## orthorhombic Ag3Sn(100)/orthorhombic MgGeN2(100) Schottky contact
ML-r²SCAN+rVV10 with HSE06 band edges results
remark: this method failed a lab check
electron barrier: 2.06 eV

## Fd-3m LaRh2(100) on I4/m XeIF7(001)
ML-r²SCAN+rVV10 with HSE06 band edges results
remark: this method failed a lab check
electron barrier: 0.97 eV